# Predictions of a model fitted to DFT for possibly hypothetical materials (not first-principles results)

1. Mg3Ga11SnRh3 (No. 191): ML-r2SCAN cohesion energy 3.41 eV atom⁻¹